Read every value below as a machine-learned estimate of what the stated method would give, not as a calculation or measurement. Some random noise has been added.

For the binding energy (separated minus paired, all defects neutral) for a pair of adjacent defects in ML MoS2 comprising hydrogen on the S sublattice and the P_Mo substitutional defect, the estimated HSE value is 1.8 eV.
System: the (Cr_i + Ti_Si) complex in Si; functional: estimated HSE; Eb for neutral pair from neutral constituents (positive = bound): 1.60 eV.
For reference, the estimated HSE binding energy (positive if they attract) (between neutral defects) for a vacancy–Be defect pair (V_As–Be_Ga) in CuAu-I ordered In0.5Ga0.5As (long-range-ordered alloy) is 1.4 eV.
In the case of Pd5B2 on Si(111) with the manganese interstitial at the interface (remark: an idealized interface), the interfacial segregation energy (energy at the preferred interface site, taking the semiconductor interior as zero) from estimated r²SCAN is about -1.4 eV.
Turning to Sn(100)/matlockite-type LaOBr(001) with a sheet density of 2.9e14 chlorine atoms per cm² between film and substrate (remark: not checked against measurements), the estimated r²SCAN relaxed interfacial work of separation amounts to 0.1 J m⁻².
Next is CuPd(110)/Hf-terminated orthorhombic perovskite-type SrHfO3(101) with 7.5 atoms of phosphorus per square nanometre between film and substrate (remark: this method failed a lab check: a work of adhesion's change between two substrates), where estimated r2SCAN+rVV10 puts the relaxed work of separation at 0.85 J m⁻².
Property: complex binding energy (neutral pair from neutral constituents, energy released on pairing); system: the N self-interstitial neighboring the Pt interstitial in c-BN; estimated HSE value: 4.94 eV.
We consider the cadmium–scandium complex (Cd_Si–Sc_i) in zinc blende SiGe (ordered arrangement of the alloy atoms), for which the estimated HSE binding energy (positive if they attract) (between neutral defects) is about 1.9 eV.
Note on the gallium–antimony complex (Ga(Be)–Sb(Be)) in wurtzite BeO (P63mc, No. 186): pairing energy (neutral defects, > 0 is attractive) with estimated HSE is 1.3 eV.
For the binding energy (positive if they attract) (between neutral defects) for carbon at an interstitial site neighboring titanium substituting for aluminum in 2H-AlN, the estimated HSE value is about 2.54 eV.
Within estimated r2SCAN+rVV10, the work of separation (relaxed, with the impurity staying on whichever surface gives the lower energy) for the CuAu(101)/TaN(110) (rock salt type) stack with nitrogen at an areal density of 13.5 nm^-2 between the layers (remark: this method has passed no lab check, and failed one on pairs that react) comes to 0.8 J m⁻².
Within the estimated HSE approximation, the binding energy (positive if they attract) (between neutral defects) for the (Au_i–Mo_i) defect complex in rutile tin dioxide (P4_2/mnm) takes the value about 1.7 eV.
We consider the Lu/SiGe(110) interface with interstitial titanium (remark: an idealized interface), for which the estimated r²SCAN energy of segregation (dopant at the optimal interface site minus dopant in the semiconductor) is -2.0 eV.
The estimated r²SCAN functional places the segregation energy (negative when the best interface site is more stable than a site inside the semiconductor) for boron on a host lattice site where HfGe2 meets Ge(100) (remark: an idealized interface) at -0.3 eV.
The estimated HSE number for the binding energy (neutral defects, energy cost of separating the pair) of a Sn substitutional on Ge next to a Cd substitutional on Si in zinc-blende Si0.5Ge0.5 (long-range-ordered alloy) is about -0.08 eV.
For Ga(010) on FeB-type TiSi(001) with 0.33 ML of oxygen trapped beneath the film (remark: this method has passed no lab check, and failed one on pairs that react), estimated r2SCAN+rVV10 gives the work of separation as about 1.6 J m⁻².
The estimated HSE number for the pair binding energy for neutral defects (positive if bound) of interstitial N next to interstitial Ni in zinc-blende SiGe (F-43m, an ordered alloy) is 1.49 eV.
For a monovacancy with four Se substituted in its first shell in diamond cubic elemental silicon (Fd3̄m), the full dissociation energy (cost of separating the cluster into a vacancy and individual dopants, all neutral) expected from estimated HSE is 10.61 eV.
